Within ML-r²SCAN+rVV10, amorphous B41C35H14Sr10 at 1.457 g/cm³ (remark: a learned potential made the glass) is found to have an energy of formation ΔEf of -0.08 eV per atom.
Within ML-r²SCAN+rVV10, a-Ti₂₀.₁B₁₀.₈Bi₅O₆₄ (remark: a learned potential made the glass) is found to have an energy of formation ΔEf of -2.82 eV per atom.